Estimated by a model fitted to DFT

tetragonal YPO$_4$(100) deposited on trigonal PtS$_2$(0001) / estimated r2SCAN+rVV10 / ideal work of separation (W$_{sep}$) 0.38 J/m2